{"compound": "FeGaZn₂MnP₃O₁₃", "space_group": "P3̄m1", "method": "ML-r2SCAN+U and HSE06", "high-frequency dielectric constant ε_∞": 3.16}
{"compound": "ScYBa₂S₅", "space_group": "P4̄m2", "method": "ML-HSE06 hybrid DFT", "high-frequency dielectric constant ε_∞": 5.16}
{"compound": "YCsSiSe₄", "space_group": "P2₁", "method": "ML-r2SCAN meta-GGA", "electronic contribution to the dielectric constant from r2SCAN": 4.72}
{"compound": "MoSc₂O₅", "space_group": "P3₂12", "method": "ML-r2SCAN meta-GGA", "electronic contribution to the dielectric constant from r2SCAN": 6.05}
{"compound": "Gd2SnO5", "space_group": "Pnma", "method": "ML-HSE06 hybrid DFT", "high-frequency dielectric constant ε_∞": 3.91}
{"compound": "La2NbVSi3O12", "space_group": "P21/c", "method": "ML-r2SCAN meta-GGA", "high-frequency dielectric constant ε_∞": 4.11}
{"compound": "PtCdCaSr₂O₆", "space_group": "P3₂21", "method": "ML-r2SCAN meta-GGA", "high-frequency dielectric constant ε_∞": 4.46}
{"compound": "FeYTeO₆", "space_group": "P3̄1c", "method": "ML-r2SCAN+U and HSE06", "high-frequency dielectric constant ε_∞": 3.91}